{"compound": "LaPdIn", "space_group": "P-62m", "method": "ML-r2SCAN meta-GGA", "reflectance at the dip minimum [%]": 42.4}
{"compound": "La2MgAl", "space_group": "Fm-3m", "method": "ML-r2SCAN meta-GGA", "reflectance at the dip minimum [%]": 55.9}
{"compound": "YIrSn", "space_group": "P-62m", "method": "ML-r2SCAN meta-GGA", "reflectance at the dip minimum [%]": 39.9}
{"compound": "SrLaZn2", "space_group": "Cmcm", "method": "ML-r2SCAN meta-GGA", "reflectance at the dip minimum [%]": 58.0}
{"compound": "YMgPd", "space_group": "P-62m", "method": "ML-r2SCAN meta-GGA", "reflectance at the dip minimum [%]": 40.3}
{"compound": "Sc2WN3", "space_group": "I4/mmm", "method": "ML-r2SCAN meta-GGA", "reflectance at the dip minimum [%]": 30.6}
{"compound": "NbTcN", "space_group": "P42/mnm", "method": "ML-r2SCAN meta-GGA", "reflectance at the dip minimum [%]": 51.7}
{"compound": "La2Ir4AuGa3", "space_group": "P-4m2", "method": "ML-r2SCAN meta-GGA", "reflectance at the dip minimum [%]": 52.3}
{"compound": "Sc8Zn15In3AgW5", "space_group": "P-4m2", "method": "ML-r2SCAN meta-GGA", "reflectance at the dip minimum [%]": 48.8}
{"compound": "La3Ag2Ga4", "space_group": "C2/m", "method": "ML-r2SCAN meta-GGA", "reflectance at the dip minimum [%]": 49.7}
{"compound": "Y5Ge2Bi2", "space_group": "Cmce", "method": "ML-r²SCAN+rVV10", "reflectance at the dip minimum [%]": 37.0}
{"compound": "Ta4InC2S", "space_group": "P-6m2", "method": "ML-r²SCAN+rVV10", "reflectance at the dip minimum [%]": 41.8}
{"compound": "Ba3Mg2Ag7", "space_group": "Cmmm", "method": "ML-r2SCAN meta-GGA", "reflectance at the dip minimum [%]": 59.0}
{"compound": "Ba16Li5La4Ag15", "space_group": "Cmmm", "method": "ML-r2SCAN meta-GGA", "reflectance at the dip minimum [%]": 37.6}
{"compound": "LaMgSn", "space_group": "P63/mmc", "method": "ML-r2SCAN meta-GGA", "reflectance at the dip minimum [%]": 42.5}
{"compound": "TmCuSi", "space_group": "Amm2", "method": "ML-r2SCAN meta-GGA", "reflectance at the dip minimum [%]": 37.0}
{"compound": "In3Cd3N", "space_group": "Fd-3m", "method": "ML-r2SCAN meta-GGA", "reflectance at the dip minimum [%]": 66.1}
{"compound": "BaTiZn2Al", "space_group": "Imm2", "method": "ML-r2SCAN meta-GGA", "reflectance at the dip minimum [%]": 47.7}
{"compound": "Sc5Ge2Bi2", "space_group": "Cmce", "method": "ML-r2SCAN meta-GGA", "reflectance at the dip minimum [%]": 40.2}
{"compound": "CoUPO", "space_group": "P4/nmm", "method": "ML-r2SCAN meta-GGA", "reflectance at the dip minimum [%]": 36.5}
{"compound": "CuAl7", "space_group": "R-3m", "method": "ML-r2SCAN meta-GGA", "reflectance at the dip minimum [%]": 80.4}
{"compound": "TmPtSn", "space_group": "P63/mmc", "method": "ML-r2SCAN meta-GGA", "reflectance at the dip minimum [%]": 35.4}
{"compound": "Pt2Ga", "space_group": "Pmma", "method": "ML-r2SCAN meta-GGA", "reflectance at the dip minimum [%]": 56.6}
{"compound": "LaRh3Sn2", "space_group": "P6/mmm", "method": "ML-r2SCAN meta-GGA", "reflectance at the dip minimum [%]": 39.8}
{"compound": "Mo4GaLiC2", "space_group": "P-6m2", "method": "ML-r2SCAN meta-GGA", "reflectance at the dip minimum [%]": 43.3}
{"compound": "SrMgGe3Pt2", "space_group": "Imm2", "method": "ML-r2SCAN meta-GGA", "reflectance at the dip minimum [%]": 44.9}
{"compound": "CaY2As2", "space_group": "P4/mbm", "method": "ML-r²SCAN+rVV10", "reflectance at the dip minimum [%]": 32.7}
{"compound": "MnOs3Ru8", "space_group": "P-1", "method": "ML-r2SCAN meta-GGA", "reflectance at the dip minimum [%]": 68.0}
{"compound": "Gd2CoPdAu", "space_group": "P4/mmm", "method": "ML-r2SCAN meta-GGA", "reflectance at the dip minimum [%]": 44.4}
{"compound": "Pd2AuSb", "space_group": "Fm-3m", "method": "ML-r2SCAN meta-GGA", "reflectance at the dip minimum [%]": 43.6}
{"compound": "TaSeS2", "space_group": "Pnma", "method": "ML-r2SCAN meta-GGA", "reflectance at the dip minimum [%]": 24.9}
{"compound": "YIn2Co3Ag2P", "space_group": "I4/mmm", "method": "ML-r2SCAN meta-GGA", "reflectance at the dip minimum [%]": 45.4}